{"formula": "CdMg₂S₃", "sg": "P1̄, No. 2", "case": "chromium-on-magnesium substitution (CrMg)", "xc": "ML-DFT-HSE06", "remark": "further charges may be stable", "(0/-1) acceptor level above the valence band [eV]": 3.01}
{"formula": "Bi₂O₃", "sg": "P3̄m1, No. 164", "case": "lanthanum-on-bismuth substitution (LaBi)", "xc": "ML-DFT-HSE06", "remark": "further charges may be stable", "(0/-1) acceptor level above the valence band [eV]": 2.39}
{"formula": "GaInN2", "sg": "I-42d", "case": "N on In's site", "xc": "ML-r²SCAN with HSE06 band edges", "remark": "further charges may be stable", "(0/-1) acceptor level above the valence band [eV]": 1.77}
{"formula": "Li3Y3ZrSe8", "sg": "R-3m", "case": "Zr vacancy", "xc": "ML-DFT-HSE06", "remark": "further charges may be stable", "(0/-1) acceptor level above the valence band [eV]": 0.77}
{"formula": "CsTmS₂", "sg": "R3̄m, No. 166", "case": "nitrogen-on-sulfur substitution (NS)", "xc": "ML-r²SCAN+rVV10 with HSE06 band edges", "remark": "further charges may be stable; 4f levels left out", "(0/-1) acceptor level above the valence band [eV]": 0.91}
{"formula": "BaBi₂B₄O₁₀", "sg": "P2₁/c, No. 14", "case": "potassium-on-barium substitution (KBa)", "xc": "ML-r²SCAN with HSE06 band edges", "remark": "further charges may be stable", "(0/-1) acceptor level above the valence band [eV]": 0.91}
{"formula": "SrCuScSe2S", "sg": "Cmcm", "case": "Cr on Sc's site", "xc": "ML-DFT-HSE06", "remark": "further charges may be stable", "(0/-1) acceptor level above the valence band [eV]": 0.87}
{"formula": "Rb₄La₆Ag₆Te₅S₃O₁₂", "sg": "C2/m, No. 12", "case": "nitrogen-on-oxygen substitution (NO)", "xc": "ML-r²SCAN with HSE06 band edges", "remark": "further charges may be stable", "(0/-1) acceptor level above the valence band [eV]": 0.17}
{"formula": "Bi₃InSn₂Se₈", "sg": "C2/m, No. 12", "case": "europium-on-indium substitution (EuIn)", "xc": "ML-r²SCAN+rVV10 with HSE06 band edges", "remark": "further charges may be stable", "(0/-1) acceptor level above the valence band [eV]": 0.23}
{"formula": "CuBSe₂", "sg": "I4̄2d, No. 122", "case": "boron-on-selenium antisite (BSe)", "xc": "ML-DFT-HSE06", "remark": "further charges may be stable", "(0/-1) acceptor level above the valence band [eV]": 0.46}
{"formula": "Zn₄P₆ON₁₂", "sg": "I4̄3m, No. 217", "case": "fluorine-on-oxygen substitution (FO)", "xc": "ML-DFT-HSE06", "remark": "further charges may be stable", "(0/-1) acceptor level above the valence band [eV]": 3.56}
{"formula": "ordered Hf₀.₅Zr₀.₅O₂", "sg": "P1̄, No. 2", "case": "aluminum-on-zirconium substitution (AlZr)", "xc": "ML-r²SCAN with HSE06 band edges", "remark": "further charges may be stable", "(0/-1) acceptor level above the valence band [eV]": 1.17}